Learned estimates of DFT results for known or invented materials (not first-principles results)

compound, method, remark, hole barrier [eV]
Fm-3m YH2(111) on F-43m BP(111)B, ML-r²SCAN+rVV10 with HSE06 band edges, this method failed a lab check, 0.9
W2C (101) [Pbcn] on top of MgF2 (100) [P42/mnm], ML-r²SCAN+rVV10 with HSE06 band edges, this method failed a lab check, 7.3
ScPd3 (111) [Pm-3m] on top of SrN2O6 (100) [Pa-3], ML-r²SCAN+rVV10 with HSE06 band edges, this method failed a lab check, 5.0
P-62m Pd2Ge(11-21) on I222 Ag2BaSnS4(010), ML-r²SCAN+rVV10 with HSE06 band edges, this method failed a lab check, 0.3
Ta (110) [Im-3m] on top of KZnF3 (100) [Pm-3m], ML-r²SCAN+rVV10 with HSE06 band edges, this method failed a lab check, 4.5
CoSi (100) [P213] on top of NaBr (100) [Fm-3m], ML-r²SCAN+rVV10 with HSE06 band edges, this method failed a lab check, 3.4
Pm-3m YB6(111) on Pmc21 AlGaN2(010) [wurtzite (10-10)], ML-r²SCAN+rVV10 with HSE06 band edges, this method failed a lab check, 2.7
PtTe2 (0001) [P-3m1] on top of PbBi2S4 (100) [Pnma], ML-r²SCAN+rVV10 with HSE06 band edges, this method failed a lab check, 1.1
"Pt (100) [Fm-3m] on top of BaS3 (100) [P-421m], fit 3", ML-r²SCAN+rVV10 with HSE06 band edges, this method failed a lab check, 1.1
Ni3Sn4 (20-1) [C2/m] on top of TiS2 (0001) [P-3m1], ML-r²SCAN+rVV10 with HSE06 band edges, this method failed a lab check, 0.4
V2AlC (10-10) [P63/mmc] on top of MgTe (10-10) [P63mc], ML-r²SCAN+rVV10 with HSE06 band edges, this method failed a lab check, 1.7
Hf3Te2 (001) [I4/mmm] on top of Ta2O5 (100) [C2/c], ML-r²SCAN+rVV10 with HSE06 band edges, this method failed a lab check, 4.3
Pt5Se4 (001) [P21/c] on top of Sr3Sn2O7 (100) [Cmcm], ML-r²SCAN+rVV10 with HSE06 band edges, this method failed a lab check, 2.4
TiC (100) [Fm-3m] on top of SrO (100) [Fm-3m], ML-r²SCAN+rVV10 with HSE06 band edges, this method failed a lab check, 2.4
Pt3Ge2 (101) [Pnma] on top of 4H SiC (10-10), ML-r²SCAN+rVV10 with HSE06 band edges, this method failed a lab check, 1.3
CrB (111) [Cmcm] on top of PtS (101) [P42/mmc], ML-r²SCAN+rVV10 with HSE06 band edges, this method failed a lab check, 0.9
Y2C (0001) [R-3m] on top of KCuO2 (110) [Cmcm], ML-r²SCAN+rVV10 with HSE06 band edges, this method failed a lab check, 2.5
Cmcm Pd3S(001) on P-3m1 Ba3MgNb2O9(11-20), ML-r²SCAN+rVV10 with HSE06 band edges, this method failed a lab check, 3.2
P21/c Pd7Se2(001) on C2/c BeP2(110), ML-r²SCAN+rVV10 with HSE06 band edges, this method failed a lab check, 0.7
"P-3m1 ZrTe2(0001) on P4/mbm RbAlF4(100), fit 2", ML-r²SCAN+rVV10 with HSE06 band edges, this method failed a lab check, 4.9
"Pt2Si (112) [I4/mmm] on top of PbSe (0001) [R3m], fit 2", ML-r²SCAN+rVV10 with HSE06 band edges, this method failed a lab check, 0.3
ZrSiS (001) [P4/nmm] on top of AgYTe2 (101) [P-421m], ML-r²SCAN+rVV10 with HSE06 band edges, this method failed a lab check, 0.6
MoP2 (010) [Cmc21] on top of SrZn2As2 (0001) [P-3m1], ML-r²SCAN+rVV10 with HSE06 band edges, this method failed a lab check, 0.4
Ga (001) [Cmce] on top of CaF2 (111) [Fm-3m], ML-r²SCAN+rVV10 with HSE06 band edges, this method failed a lab check, 6.2